1. Na6BaCl8 in Fm-3m: ML-r2SCAN + SOC r2SCAN gap with SOC 5.9 eV